Estimated by a model fitted to DFT

* P4/mmm PdHg (110) on C2/m Y2Si2O7 (010): estimated r2SCAN+rVV10 (remark: this method failed a lab check: work of separation) W_sep 0.74 J m-2
* Pm-3m ThRh3 (111) on I41/amd TbPO4 (110): estimated r2SCAN+rVV10 (remark: this method failed a lab check: work of separation) W_sep 1.53 J m-2
* Fd-3m ZnGa2O4 (110) on P31c Ge3N4 (10-10): estimated r2SCAN+rVV10 W_sep 2.57 J m-2
* P3221 SiO2 (10-11) on R-3m LiCoO2 (0001): estimated r2SCAN+rVV10 W_sep 1.17 J m-2
* P-4m2 HgCdTe2 (100) [zincblende (110)] on I-42d AgInSe2 (101): estimated r2SCAN+rVV10 W_sep 0.53 J m-2
* I-42d CuGaSe2 (110) on F-43m ZrCoBi (110): estimated r2SCAN+rVV10 W_sep 1.35 J m-2
* Pnma LaRhO3 (100) on Pnma YScO3 (001): estimated r2SCAN+rVV10 W_sep 3.33 J m-2
* Pm-3m TaIr3 (111) on Fm-3m Au (111): estimated r2SCAN+rVV10 W_sep 3.23 J m-2
* P63mc ZnO(11-20) on P-31m BaSb2O6(10-12): estimated r2SCAN+rVV10 W_sep 1.34 J m-2
* Pnma Pt2Ge3 (001) on I4/mmm TiGa3 (112): estimated r2SCAN+rVV10 W_sep 2.26 J m-2
* Im-3m V (100) on P42/mnm CoGa3 (001): estimated r2SCAN+rVV10 W_sep 4.12 J m-2
* Ce(001) on Ti-ended PbTiO3(100) (tetragonal perovskite structure): estimated r2SCAN+rVV10 (remark: this method failed a lab check: a work of adhesion's change between two substrates) W_sep 2.55 J m-2
* Im-3m Ir3Ge7(100) on P42/mnm MgH2(100): estimated r2SCAN+rVV10 (remark: this method failed a lab check: work of separation) W_sep 1.17 J m-2
* Cmcm ZrGe2(021) on I4/mmm Cs2HgO2(101): estimated r2SCAN+rVV10 (remark: this method failed a lab check: work of separation) W_sep 0.43 J m-2
* I-42d AgInSe2 (101) on Fm-3m Ar (111): estimated r2SCAN+rVV10 W_sep 0.15 J m-2
* I4/mcm Zr2Si (211) on P63/mmc Os (10-10): estimated r2SCAN+rVV10 W_sep 5.3 J m-2